Ba2AuP3 [P21/c] by ML-r2SCAN+rVV10 shifted to the HSE06 gap → long-wavelength Δn 0.68
C7H9V3O2 [P-1] by ML-r2SCAN+rVV10 → electron DOS effective mass 10.0 m₀
C6H4HgAs4S2 [C2/c] by ML-HSE → predicted lowest direct energy gap with spin–orbit effects 2.51 eV
copper nickel tin selenide (Cu2NiSnSe4) [P-42m] by ML-r²SCAN → F_vib including zero-point energy at 50 K 25.6 meV/atom
CuFe3Rh2 [P4/mmm] by ML-r²SCAN → d(log moment)/d(log volume) 0.38
Nb3SnS6 [P6322] by ML-r²SCAN → mean vibrational frequency 241 1/cm
InAlP2 (001)/Lu5Si3 interface by ML-r2SCAN with HSE06 band edges (remark: this method failed a lab check) → p-type Schottky barrier 1.43 eV
InAs/In0.5625Al0.4375As0.125Sb0.875 heterostructure, strained to GaSb (001) by ML-HSE06 + spin-orbit coupling → predicted band gap E_g of In0.5625Al0.4375As0.125Sb0.875 0.86 eV